However they are worded, all statements below give machine-learned estimates of the named method's results, not calculations or measurements. Some random noise has been added.

[ML-r2SCAN+rVV10] The relaxed work of separation for a layer of Ag(001) on a substrate of Ti-terminated Ti2SC(0001) with 11.9 boron atoms per square nanometre sandwiched between them (remark: this method has passed no lab check, and failed one on pairs that react) is 2.6 J m⁻².
In the ML-r²SCAN description of an overlayer of Pd(001) on Pd-terminated PdCoO2(0001) with sulfur impurities at 3.6e14 cm⁻² at the buried interface (remark: not checked against measurements), the relaxed work of separation is 2.5 J m⁻².
The ML-r2SCAN+rVV10 prediction for the impurity-modified work of separation of Cu(001) on TaB(111) with hydrogen at 12.3 atoms per nm² between them (remark: this method has passed no lab check, and failed one on pairs that react) is 2.0 J m⁻².
The table lists the ML-r²SCAN segregation energy (dopant energy at the best interface site minus that inside the semiconductor) for a single carbon interstitial where Ta meets SiGe(110) (remark: an idealized interface) as -2.9 eV.
Question: For Au(001) on TaN-terminated Ta2N(10-11) with magnesium at a dose of 4.9e14 cm^-2 trapped beneath the film (remark: not checked against measurements), what is the impurity-modified work of separation in ML-r²SCAN? Answer: about 2.0 J m⁻².
For the (Co<sub>i</sub> + Zn<sub>i</sub>) complex in 2H-MoS<sub>2</sub> (P6<sub>3</sub>/mmc), the binding energy (neutral pair from neutral constituents, energy cost of separating the pair) expected from ML-HSE06 is 1.1 eV.
The Eb (neutral pair from neutral constituents, positive = bound) obtained with ML-HSE06 for a defect pair of N in an interstitial position and a F substitutional on Si in zinc-blende Si0.5Ge0.5 (F-43m, chemically ordered alloy) is about 2.03 eV.
For the relaxed separation work for Pb(111) on AlPO4(10-12) with chlorine impurities at 5.2e14 cm⁻² where the two meet (remark: not checked against measurements), the ML-r²SCAN value is 0.23 J m⁻².
The ML-HSE06 result for the binding energy (> 0 is attractive) for neutral pair from neutral constituents of F on O's site next to interstitial Fe in Cu2O (Pn-3m) is 1.9 eV.
The binding energy (positive if they attract) (between neutral defects) obtained with ML-HSE06 for substitutional Hf adjacent to substitutional Ge (Hf(Si)–Ge(Si)) in Si-I is 0.56 eV.
